ML-r2SCAN predicts that Ag2 Ce1 Cr2 S6 (space group P1, no. 1) has a mh of 1.84 m0.

an ML model of a learned potential gives amorphous Sb31Si22S47 a dens. of 3.14 g/cm3.

ML-r2SCAN predicts that Ca4 La2 N5 Ni2 Zn1 (space group Immm, no. 71) has a predicted bandgap energy of 0.00 eV.

ML-r2SCAN+rVV10 gives K2 S2 Zn1 (space group Ibam, no. 72) a mh of 3.04 m0.

ML-r2SCAN predicts that C2 O6 Pt1 Zr1 (space group Cm, no. 8) has a bulk modulus of 59 GPa.

ML-r2SCAN+rVV10 gives amorphous 76TiO2-19ZrO2-5MgO (mol%) (remark: a learned potential made the glass) an elastic modulus (E) of 128 GPa.

ML-r2SCAN predicts that amorphous 65P2O5-22Y2O3-13Nb2O5 (mol%) (remark: a learned potential made the glass) has a static dielectric constant of 8.4.

ML-r2SCAN predicts that Ge3 S12 Sb4 (space group P31m, no. 157) has a static dielectric constant κ of 23.9.

ML-r2SCAN gives the (101) surface of Ca5Ga2Sb (space group I4/mcm) a workfunction of 2.77 eV.

ML-r2SCAN gives Cd1 Ga4 P4 Se1 (space group R3m, no. 160) (T/K = 300) a kL (no isotope scattering) of 15.8 W/mK.

an ML model of a dielectric-dependent hybrid + spin-orbit coupling gives KNb0.5Sb0.5O3/SrTiO3 on LaInO3(001) (remark: this method failed a lab check) a valence band lineup (KNb0.5Sb0.5O3 measured from SrTiO3) of -0.51 eV.

ML-r2SCAN+rVV10 predicts that the (110) surface of C2H12GaN2O11P3 (space group Cc, no. 9) (from the bulk band edges) has an ionization potential of 7.17 eV.

ML-HSE06 predicts that F12 Ge5 Li1 N1 O1 (space group I213, no. 199) has a predicted bandgap energy of 5.36 eV.

ML-r2SCAN predicts that the (130) surface of Nd3FeCr2B12 (space group Cmcm) has a workfunction of 3.71 eV.

ML-r2SCAN gives Co4 Ir1 Li1 (space group P-3m1, no. 164) a shear modulus of elasticity of 74 GPa.

ML-r2SCAN+rVV10 gives I4/mcm Mo2B(101) on P63/mmc Be(0001) (remark: this method failed a lab check) a work of interfacial separation of 3.98 J/m^2.

ML-r2SCAN+rVV10 with HSE06 band edges gives Pn-3m SiC2N4(111) on Fm-3m Mg2Si(111) a valence band lineup (SiC2N4 measured from Mg2Si) of -3.24 eV.

ML-r2SCAN+rVV10 gives a single Ni ↔ Sb site swap in Ho1 Ni1 Sb1 (space group P-6m2, no. 187) (charge: 0) a defect formation energy E_form of a closely spaced antisite pair of 3.01 eV.

ML-r2SCAN+rVV10 predicts that the (11-22) surface of Ce1 Cl2 Na1 Te3 Ti2 (space group P31m, no. 157) has a workfunction of 3.90 eV.

ML-r2SCAN+rVV10 gives amorphous Al82W18 oxide (remark: a learned potential made the glass) a formation energy of -2.96 eV atom⁻¹.

ML-r2SCAN gives V-doped Ru at 550 K a Gibbs free energy of grain boundary segregation of -0.18 eV.

ML-r2SCAN+rVV10 with HSE06 band edges predicts that Fm-3m Au(111) on Fm-3m Cs2TeCl6(100) (remark: this method failed a lab check) has a φBn of 1.75 eV.

ML-r2SCAN with HSE06's shift gives amorphous 61.6SiO2-30.3TiO2-8.1P2O5 (mol%) (remark: a learned potential made the glass; this method failed a lab check) a predicted Tauc optical gap of 4.67 eV.

ML-r2SCAN predicts that the (111) surface of Al3 Si2 Ti2 (space group C2/m, no. 12) has a workfunction of 4.24 eV.